Estimates, from a fitted model

For each compound: ML-estimated band gap [eV]; ML-estimated volume per atom [Å³ per atom]; ML-estimated formation enthalpy [eV/atom]; ML-estimated Debye temperature θ_D [K]; ML-estimated bulk modulus [gigapascals]
O0.9Pd0.1: 1.97 13.92 0.00 267 17
La2CoIr0.49Ti0.51O6: 0.58 12.30 -2.83 372 160
RbBeInTe3: 1.84 33.5 -0.68 156 20
Lu0.63Pr0.37VO4 [I41/amd]: 3.49 13.63 -3.14 393 130
Eu2Fe2OS6Zn: 1.12 20.3 -1.47 277 70
Zn0.1Hg0.9Te: 0.15 33.0 -0.19 141 44
Li3SbS0.75Se2.25: 2.02 21.6 -1.01 232 27
CuH2Se3I: 1.41 21.6 -0.13 164 19
NiZn2Ge3N6: 2.81 11.58 -0.29 554 180
SnDyCsSe4 [P212121]: 1.91 32.5 -1.32 152 20
SH6C2Br3O2: 3.71 15.14 -0.46 178 9
MoS1.04Se0.96: 1.67 18.74 -0.89 284 53
Rb2Si2Cd3S8: 3.28 25.5 -1.05 216 27
Mn3Pr2Br12: 3.84 29.3 -1.66 160 24
Cd0.5Zn0.5O: 2.72 12.93 -1.52 340 130
AgHg2N0.8P0.2O5: 2.63 14.57 -0.53 159 55